Approximate values from a learned model for known or invented materials (not calculations)

| Compound | Symmetry | Method | Static dielectric constant |
|---|---|---|---|
| HfAg2RhAu3O9 | P1 | ML-r2SCAN | 13 |
| AgGeF$_{5}$ | C2/c, #15 | ML-r2SCAN | 5.8 |
| La$_{2}$TiO$_{5}$ | Cmcm, #63 | ML-r2SCAN | 22 |
| GeZn$_{2}$Se$_{3}$ | Pnn2, #34 | ML-HSEsol | 13 |
| LaWSbO$_{6}$ | C2/m, #12 | ML-PBEsol+U | 18 |
| Li5RuO4 | C2/m | ML-r2SCAN | 12 |
| Sn$_{2}$Te$_{5}$ | Cc, #9 | ML-r2SCAN and r2SCAN+rVV10 | 47 |
| AgAlTe2 | I-42d | ML-r2SCANh | 9 |